ML-HSE06 + spin-orbit coupling gives an AlGaSb (31.25% Al)/In0.125Al0.875As0.375Sb0.625 heterostructure (substrate: GaSb(110)) (remark: this method failed a lab check) a conduction band lineup (second layer measured from the first layer) of 0.08 eV.
ML-r2SCAN+rVV10 gives a stack of two Na2Zr(OH)6 monolayers (remark: this method failed a lab check) a separation work of 0.453 J/m2.
ML-HSE06 gives F on O's site in La3YO6 [R-3] (remark: further charges may be stable) a (+1/0) defect level above the top of the valence band of 5.05 eV.
an ML model of a dielectric-dependent hybrid + spin-orbit coupling gives a Sr0.5Pb0.5TiO3/PbZr0.5Hf0.5O3 heterostructure (substrate: LaGa0.75Sc0.25O3(001)) (remark: this method failed a lab check) a conduction band lineup (second layer measured from the first layer) of 0.41 eV.
ML-r²SCAN predicts that Li6SeS3 [R-3] (at 300 K) has a monoisotopic lattice thermal conductivity of 2.78 W/m·K.
ML-r²SCAN predicts that Sc9ZnCu13P4PdO34 [R3m] has a bulk modulus of 148 GPa.
ML-r²SCAN gives Ta3V2Au [P4/mmm, No. 123] a bulk modulus of 189 GPa.
ML-HSE06 gives a BeO(110) slab [F-43m, No. 216] (from the bulk band edges) an ionisation energy of 8.61 eV.
ML-r²SCAN predicts that a dilute Ca dopant in fcc Ag has a solution energy relative to the elemental solute of -0.38 eV.
ML-r2SCAN+rVV10 with HSE06 band edges predicts that a Se-on-Pd antisite defect (Se_Pd) in KPdSe2 [R-3m, No. 166] (in the growth that favours it most) (remark: further charges may be stable) has a defect formation energy at mid-gap of 0.76 eV.
ML-r²SCAN gives Ca2Zr4InRu3 [Pn-3, No. 201] a bulk modulus of 98 GPa.
ML-r²SCAN gives V8C3N2 [C2/m, No. 12] an unscreened plasma frequency ω_p from the r²SCAN functional of 3.01 eV.